Machine-learning estimates, not calculations

compound, symmetry, case, functional, remark, result
monoclinic HfO₂, P2₁/c, (Cuᵢ–Si(O)) defect complex, estimated HSE06 hybrid DFT, -, complex binding energy for Fermi energy at mid-gap (isolated defects minus complex) 0.99 eV
α-Al₂O₃, R-3c, (Mg(Al)–In(Al)) defect complex, ML-predicted HSE06 hybrid DFT, shallow levels aren't counted, acceptor level (0/-1) above E_v 0.83 eV
diamond cubic Si, Fd-3m, (Naᵢ–Fᵢ) defect complex, ML-estimated HSE06 hybrid DFT, -, complex binding energy for neutral defects (isolated defects minus complex) 1.5 eV
4H-SiC, -, (Ge(Si)–Al(C)) defect complex, ML-predicted HSE06 hybrid DFT, -, complex binding energy for Al(C)⁺² + Ge(Si)⁰ → (Al(C)-Ge(Si))⁺² (isolated defects minus complex) 0.23 eV